Properties predicted by machine learning (not simulated directly):

Ti7Ni7Ge2Rh2O20 (P1) was studied in ML-PBEsol+U, where its static dielectric constant equals 26.
Within ML-r2SCAN meta-GGA, Ca3Ga4S9 (Cmm2) is found to have a static dielectric constant of 12.
Within ML-HSE06 hybrid DFT, tetragonal Ga$_2$TeSe$_2$ (I4$_1$md, No. 109) is found to have a static dielectric constant of 9.
Within ML-r2SCANh, orthorhombic AgHg$_2$AsO$_4$ (Pbam, No. 55) is found to have a static dielectric constant of 10.
Within ML-r2SCAN meta-GGA, Bi2SnS5 (Pbam) is found to have a static dielectric constant of 40.
triclinic Na$_2$YInGe$_2$C$_2$O$_{12}$ (P$\bar{1}$, No. 2) was studied in ML-r2SCAN meta-GGA, where its static dielectric constant equals 10.
inverse perovskite Ba$_3$GeO (Pnma, No. 62) was studied in ML-r2SCAN meta-GGA, where its static dielectric constant equals 36.
Within ML-r2SCAN meta-GGA, orthorhombic LuPtS$_3$ (Pnma, No. 62) is found to have a static dielectric constant of 20.
rhombohedral Co$_3$AlO$_6$ (R$\bar{3}$c, No. 167) was studied in ML-r2SCAN+U and HSE06, where its static dielectric constant equals 9.
Within ML-r2SCAN meta-GGA, triclinic YMg$_3$N$_3$ (P1, No. 1) is found to have a static dielectric constant of 18.
Within ML-r2SCAN+U and HSE06, Ca2Be2O5 (P-1) is found to have a static dielectric constant of 9.
trigonal Ra$_2$EuNbO$_6$ (P$\bar{3}$m1, No. 164) was studied in ML-PBE0, where its static dielectric constant equals 44.
orthorhombic ordered Cs$_{0.125}$Rb$_{0.875}$Br$_3$ (Cmcm, No. 63) was studied in ML-r2SCAN and r2SCAN+rVV10, where its static dielectric constant equals 10.
triclinic NiMgO$_2$ (P1, No. 1) was studied in ML-r2SCAN+U and HSE06, where its static dielectric constant equals 10.
Within ML-r2SCAN+U and HSE06, orthorhombic Zr$_2$U$_4$P$_6$S$_{27}$ (Cmce, No. 64) is found to have a static dielectric constant of 9.
Within ML-r2SCAN meta-GGA, monoclinic CrInBi$_2$O$_6$ (Cm, No. 8) is found to have a static dielectric constant of 42.
Within ML-r2SCAN and r2SCAN+rVV10, Ba2Al2Se5 (Pbca) is found to have a static dielectric constant of 11.
cubic Sc$_3$Ga$_5$O$_{12}$ (Ia$\bar{3}$d, No. 230) was studied in ML-PBE0, where its static dielectric constant equals 20.
orthorhombic Cs$_4$K$_2$Nb$_2$Cu$_2$PdS$_9$ (Fddd, No. 70) was studied in ML-r2SCAN and r2SCAN+rVV10, where its static dielectric constant equals 8.
Within ML-r2SCAN meta-GGA, SrSn2H6 (C2/c) is found to have a static dielectric constant of 12.
Within ML-r2SCAN+U and HSE06, hexagonal SrV$_4$O$_8$ (P$\bar{6}$, No. 174) is found to have a static dielectric constant of 19.
Within ML-r2SCAN, with HSE06's ε∞, orthorhombic CdMnGeO$_4$ (Pnma, No. 62) is found to have a static dielectric constant of 10.
orthorhombic Mn$_4$Si$_5$O$_{15}$ (Cccm, No. 66) was studied in ML-r2SCAN+U and HSE06, where its static dielectric constant equals 7.
KReO4 (P21/c) was studied in ML-PBE0, where its static dielectric constant equals 5.3.